All values below are estimates from a machine-learned model of what the named method would give, not calculations or measurements. Some random noise has been added.

Note on Ti on Si's site next to interstitial F in 4H-SiC (P63mc): binding energy (positive if they attract) (between neutral defects) with estimated HSE is 1.6 eV.
Q: What is the estimated HSE association energy (> 0 is attractive) for neutral defects for W on Ge's site next to interstitial Li in diamond-cubic Ge (Fd-3m)? A: 1.1 eV.
Note that the estimated r²SCAN interface segregation energy (lowest-energy interface site minus semiconductor bulk site) for the LaGe (relaxed from COD 7222537)/Si (100) heterointerface hosting a single Cl interstitial (remark: an idealized interface) is about -5.5 eV.
Note on Ir (001) on lithium metasilicate-type Li₂SiO₃ (100) with Zr impurities at 1.4e15 cm⁻² trapped beneath the film (remark: this method failed a lab check: a work of adhesion's change between two substrates): interfacial work of separation with estimated r2SCAN+rVV10 is 1.2 J/m2.
Estimated r²SCAN | the Cu (001)/C-terminated tungsten carbide-type WC (0001) interface with 7.8 O atoms per square nanometre (remark: not checked against measurements) | relaxed separation energy per unit area | 2.2 J/m2
For Hf on Al's site next to Si on O's site in α-Al2O3 (R-3c), the binding energy for neutral pair from neutral constituents (> 0 is attractive) at the estimated HSE level of theory is 3.73 eV.
With the estimated HSE functional, the binding energy (positive if they attract) (between neutral defects) for a Ni interstitial defect paired with a P atom occupying a C lattice site in 4H-silicon carbide works out to 0.6 eV.
Applied to Cu (001) on ζ-Fe2N-type W₂C (111) with 1.0e15 atoms/cm² of S trapped beneath the film (remark: not checked against measurements), estimated r²SCAN gives the relaxed work of adhesion as 0.9 J/m2.
